amorphous Si70Hf21W9 oxide by ML-r²SCAN+rVV10 (remark: a learned potential made the glass) → E 64 GPa
zirconium hafnium oxide glass (Hf/(Zr+Hf) = 0.43) by ML-r²SCAN+rVV10 (remark: a learned potential made the glass) → E 144 GPa
amorphous Si58Zr42 oxynitride with 35% N by ML-r²SCAN+rVV10 (remark: a learned potential made the glass) → E 127 GPa
N0.58Co0.26B0.09Si0.07 glass by ML-r²SCAN (remark: a learned potential made the glass; the modulus is about 15% above a fully relaxed glass's) → E 113 GPa
In0.72Si0.17Sc0.11 glass by ML-r²SCAN (remark: a learned potential made the glass; the modulus is about 15% above a fully relaxed glass's) → E 48 GPa
Sc0.59C0.19Zr0.11Ti0.11 glass by ML-r²SCAN (remark: a learned potential made the glass; the modulus is about 15% above a fully relaxed glass's) → E 72 GPa
amorphous Si40Al39B21 oxide by ML-r²SCAN+rVV10 (remark: a learned potential made the glass) → E 72 GPa
amorphous Pd55Sr45 oxide by ML-r²SCAN+rVV10 (remark: a learned potential made the glass) → E 54 GPa
amorphous Mo61Si32Hf7 oxide by ML-r²SCAN+rVV10 (remark: a learned potential made the glass) → E 46 GPa
Zr0.49Si0.33Ta0.18O2.09 glass by ML-r²SCAN+rVV10 (remark: a learned potential made the glass) → E 96 GPa
Se0.67Ge0.16Te0.13Sb0.04 glass by ML-r²SCAN+rVV10 (remark: a learned potential made the glass) → E 15 GPa
silicon indium oxynitride glass (In/(Si+In) = 0.27, N/(N+O) = 0.8) by ML-r²SCAN+rVV10 (remark: a learned potential made the glass) → E 170 GPa